# ML estimates for materials that may not exist

Within ML-r2SCAN+rVV10, thallium dysprosium selenide (TlDySe2) in R-3m is found to have a vibrational free energy at 298 K of -65 meV/atom. magnesium tin tantalum oxide (MgSnTaO6) in P4_2nm was studied in ML-r2SCAN meta-GGA, where its vibrational free energy at 298 K equals 38 meV/atom. Within ML-r2SCAN+rVV10, SSe in P1 is found to have a vibrational free energy at 298 K of -30 meV/atom. SiHg2W20Se42 in Cc was studied in ML-r2SCAN+rVV10, where its vibrational free energy at 298 K equals -18 meV/atom. Within ML-r2SCAN+U, Ba3MnSc2O6 in P-3m1 is found to have a vibrational free energy at 298 K of 7 meV/atom. Within ML-r2SCAN+rVV10, Ba2Sr2P2O in I4/mmm is found to have a vibrational free energy at 298 K of -37 meV/atom. LaSbH8 in P2_1/m was studied in ML-r2SCAN meta-GGA, where its vibrational free energy at 298 K equals 144 meV/atom. Li2BaCoV2O8 in P-3 was studied in ML-r2SCAN+U, where its vibrational free energy at 298 K equals 43 meV/atom. MnGe10Pd4Pt2Se12 in P21/m was studied in ML-r2SCAN+rVV10, where its vibrational free energy at 298 K equals -31 meV/atom. Within ML-r2SCAN+rVV10, Tl2TeS2 in I4_1md is found to have a vibrational free energy at 298 K of -69 meV/atom. Within ML-r2SCAN+U, manganese scandium vanadium oxide (MnSc2VO6) in P1 is found to have a vibrational free energy at 298 K of 45 meV/atom. Within ML-r2SCAN+rVV10, magnesium radium telluride (MgRaTe2) in R3m is found to have a vibrational free energy at 298 K of -65 meV/atom. Within ML-r2SCAN+rVV10, barium magnesium telluride (BaMgTe2) in R-3m is found to have a vibrational free energy at 298 K of -60 meV/atom. Nb3GaGe4C3 in Imm2 was studied in ML-r2SCAN meta-GGA, where its vibrational free energy at 298 K equals 19 meV/atom. ZnCd2Ag2PdF12 in I212121 was studied in ML-r2SCAN meta-GGA, where its vibrational free energy at 298 K equals -4 meV/atom. magnesium mercury tin phosphide (MgHgSn2P4) in I-4 was studied in ML-r2SCAN+rVV10, where its vibrational free energy at 298 K equals -13 meV/atom. Within ML-r2SCAN meta-GGA, TlMnPO4 in C2/c is found to have a vibrational free energy at 298 K of 31 meV/atom. Ba2GdGaS5 in P-1 was studied in ML-r2SCAN+rVV10, where its vibrational free energy at 298 K equals -23 meV/atom. Within ML-r2SCAN meta-GGA, La2B2C3 in C2/m is found to have a vibrational free energy at 298 K of 59 meV/atom. Within ML-r2SCAN meta-GGA, Li16Ta2SeN8 in R-3 is found to have a vibrational free energy at 298 K of 53 meV/atom. MgZnIn2Pd2 in Pmn21 was studied in ML-r2SCAN meta-GGA, where its vibrational free energy at 298 K equals -41 meV/atom. Within ML-r2SCAN meta-GGA, Ba3Sr3Sc4S2O18 in P-3m1 is found to have a vibrational free energy at 298 K of 37 meV/atom. copper barium tin selenide in Ama2 was studied in ML-r2SCAN+rVV10, where its vibrational free energy at 298 K equals -47 meV/atom. ScSiBO5 in P21/c was studied in ML-r2SCAN meta-GGA, where its vibrational free energy at 298 K equals 89 meV/atom. Within ML-r2SCAN meta-GGA, BaAg2TeSe in P1 is found to have a vibrational free energy at 298 K of -78 meV/atom. Within ML-r2SCAN meta-GGA, Cu2BiTe2AsSeS in P2_1/c is found to have a vibrational free energy at 298 K of -50 meV/atom. Ti5CuSi2O15 in P2221 was studied in ML-r2SCAN meta-GGA, where its vibrational free energy at 298 K equals 61 meV/atom. Within ML-r2SCAN+rVV10, PdGeS3 in P-1 is found to have a vibrational free energy at 298 K of 0 meV/atom. Y2Mn2Co2Si2SbP in P-1 was studied in ML-r2SCAN meta-GGA, where its vibrational free energy at 298 K equals -3 meV/atom. Within ML-r2SCAN meta-GGA, barium strontium titanium oxide (BaSrTi12O26) in P-3m1 is found to have a vibrational free energy at 298 K of 47 meV/atom. Within ML-r2SCAN meta-GGA, neodymium oxyfluoride in R-3m is found to have a vibrational free energy at 298 K of 18 meV/atom. strontium copper molybdenum oxide (SrCuMoO6) in P312 was studied in ML-r2SCAN meta-GGA, where its vibrational free energy at 298 K equals 34 meV/atom.